Output of a DFT surrogate for real and hypothetical materials

Formula; Theory; Remark; n-type barrier height [eV]
W(100)/monolayer MoS₂ junction; ML-r2SCAN+rVV10 with HSE06 band edges; this method failed a lab check; 0.82
Ru(0001)/monolayer PbI₂ junction; ML-r2SCAN+rVV10 with HSE06 band edges; this method failed a lab check; 0.02
TaN(100)/monolayer WSi₂N₄ junction; ML-r2SCAN+rVV10 with HSE06 band edges; this method failed a lab check; 0.09
Ta₂Se/monolayer WSi₂N₄ junction; ML-r2SCAN+rVV10 with HSE06 band edges; this method failed a lab check; 0.84
monolayer phosphorene on Mo(100); ML-r2SCAN+rVV10 with HSE06 band edges; this method failed a lab check; 0.83
TaC(100)/monolayer WSi₂N₄ junction; ML-r2SCAN+rVV10 with HSE06 band edges; this method failed a lab check; 0.39
Ni(111)/monolayer BiOBr junction; ML-r2SCAN+rVV10 with HSE06 band edges; this method failed a lab check; -0.49
Mg(0001)/monolayer PtS₂ junction; ML-r2SCAN+rVV10 with HSE06 band edges; this method failed a lab check; 1.24
W(110)/monolayer arsenene junction; ML-r2SCAN+rVV10 with HSE06 band edges; this method failed a lab check; 0.88
Al(111)/monolayer BiOBr junction; ML-r2SCAN+rVV10 with HSE06 band edges; this method failed a lab check; -0.36
Ti₂CCl₂/monolayer PbI₂ junction; ML-r2SCAN+rVV10 with HSE06 band edges; this method failed a lab check; 0.56
monolayer MoSi2N4 on As(0001); ML-r2SCAN+rVV10 with HSE06 band edges; this method failed a lab check; 0.87
monolayer BiOI on Pt(100); ML-r2SCAN+rVV10 with HSE06 band edges; this method failed a lab check; -0.25
monolayer BiOCl on Co(0001); ML-r2SCAN+rVV10 with HSE06 band edges; this method failed a lab check; -0.31
monolayer PtS2 on Cu(111); ML-r2SCAN+rVV10 with HSE06 band edges; this method failed a lab check; 1.02
RuAl(110)/monolayer ZrNCl junction; ML-r2SCAN+rVV10 with HSE06 band edges; this method failed a lab check; 0.16
monolayer GaTe on TiN(100); ML-r2SCAN+rVV10 with HSE06 band edges; this method failed a lab check; 0.18
monolayer MoSSe (S side down) on Fe(110); ML-r2SCAN+rVV10 with HSE06 band edges; this method failed a lab check; 0.63
Cd(101̄0)/monolayer WS₂ junction; ML-r2SCAN+rVV10 with HSE06 band edges; this method failed a lab check; 0.49
Co(0001)/monolayer SnSe₂ junction; ML-r2SCAN+rVV10 with HSE06 band edges; this method failed a lab check; 0.12
monolayer WSSe (S side down) on Ag(110); ML-r2SCAN+rVV10 with HSE06 band edges; this method failed a lab check; 0.29
monolayer SnSe2 on Tl(10-10); ML-r2SCAN+rVV10 with HSE06 band edges; this method failed a lab check; 0.05
Mo(111)/monolayer phosphorene junction; ML-r2SCAN+rVV10 with HSE06 band edges; this method failed a lab check; 0.85
Sb(011̄2)/monolayer SnSe₂ junction; ML-r2SCAN+rVV10 with HSE06 band edges; this method failed a lab check; 0.13